Machine-learning estimates, not calculations

Pnma NiSi(001) on Cmcm FeAl6(001) by surrogate r²SCAN+rVV10 → work of separation 3.2 J m-2
Cmcm TaB(111) on P-6m2 MoP(10-10) by surrogate r²SCAN+rVV10 → work of separation 3.6 J m-2
NbGa$_3$(101)/Ag$_2$F(01-11) junction by surrogate r²SCAN+rVV10 → work of separation 2 J m-2
WB$_2$(0001)/YPt$_3$(111) junction by surrogate r²SCAN+rVV10 → work of separation 5.2 J m-2
NbP(001)/Ag$_2$BaGeS$_4$(100) junction by surrogate r²SCAN+rVV10 (remark: this method failed a lab check: work of separation) → work of separation 2.2 J m-2
NaTmS$_2$(10-14)/Bi$_2$SiO$_5$(100) junction by surrogate r²SCAN+rVV10 → work of separation 1.1 J m-2
LaSF(001)/ZnSe(100) junction by surrogate r²SCAN+rVV10 → work of separation 0.9 J m-2
P-62m Pd2Ge(11-21) on Fm-3m K2Te(111) by surrogate r²SCAN+rVV10 (remark: this method failed a lab check: work of separation) → work of separation 0.6 J m-2
Rh(001) deposited on Ta-terminated aluminium diboride-structured TaB$_2$(0001) by surrogate r²SCAN+rVV10 (remark: this method has passed no lab check, and failed one on pairs that react) → work of separation 6.7 J m-2
Fm-3m CsF(100) on Fm-3m SrTe(100) by surrogate r²SCAN+rVV10 → work of separation 0.5 J m-2
Zr(10-10)/Hf(0001) junction by surrogate r²SCAN+rVV10 → work of separation 3.6 J m-2
P21/m TaSe3(001) on Pm-3m Ca3BiN(110) by surrogate r²SCAN+rVV10 (remark: this method failed a lab check: work of separation) → work of separation 1.1 J m-2
CrSb(0001)/CaAgAs(10-10) junction by surrogate r²SCAN+rVV10 (remark: this method failed a lab check: work of separation) → work of separation 1.6 J m-2
Zr$_5$Al$_3$C(10-10)/NaTmS$_2$(10-14) junction by surrogate r²SCAN+rVV10 (remark: this method failed a lab check: work of separation) → work of separation 1.3 J m-2
ZrH$_2$(101)/NbAu$_2$(11-20) junction by surrogate r²SCAN+rVV10 → work of separation 2.9 J m-2
Pm-3m RuAl(100) on Pm-3m VTc(100) by surrogate r²SCAN+rVV10 → work of separation 8.7 J m-2
Cu$_3$Au(100)/VIr$_3$(100) junction by surrogate r²SCAN+rVV10 → work of separation 5.6 J m-2
V$_3$B$_2$(110)/RbSmS$_2$(10-14) junction by surrogate r²SCAN+rVV10 (remark: this method failed a lab check: work of separation) → work of separation 2.1 J m-2
Tl(0001) deposited on S-terminated 211 MAX-structured Ti$_2$SC(0001) by surrogate r²SCAN+rVV10 (remark: this method has passed no lab check, and failed one on pairs that react) → work of separation 1.1 J m-2
V$_5$Si$_3$(101)/ZnSb$_2$O$_6$(101) junction by surrogate r²SCAN+rVV10 (remark: this method failed a lab check: work of separation) → work of separation 3.4 J m-2
BaCu$_2$O$_2$(101)/CuCrO$_2$(1-102) junction by surrogate r²SCAN+rVV10 → work of separation 1.1 J m-2
TaTe$_2$(20-1)/Sm(0001) junction by surrogate r²SCAN+rVV10 → work of separation 2 J m-2
Ni(110)/Cu$_3$Al(100) junction by surrogate r²SCAN+rVV10 → work of separation 3.7 J m-2
SrMg(110)/ZnCN$_2$(110) junction by surrogate r²SCAN+rVV10 (remark: this method failed a lab check: work of separation) → work of separation 1.1 J m-2